CaFe6Pd2TlSb24 (No. 203) by ML-PBEsol -> bulk modulus 93 GPa
La3CuHOF10 (No. 19) by ML-r²SCAN -> bulk modulus 74 GPa
CsTcO4 (Pbcn) by ML-r2SCAN+rVV10 -> bulk modulus 18.4 GPa
HfPrNi4Ga2 (No. 12) by ML-r²SCAN -> bulk modulus 124 GPa
Na2CdOsN4 (No. 121) by ML-r²SCAN -> bulk modulus 67 GPa
Cs2ZnCdGa2SeS5 (Cmc21) by ML-r²SCAN -> bulk modulus 29.3 GPa
Gd2Nb3Fe3Si4 (P63/mmc) by ML-r²SCAN -> bulk modulus 136 GPa
Y6AlZn4Ga (No. 164) by ML-r2SCAN+rVV10 -> bulk modulus 69 GPa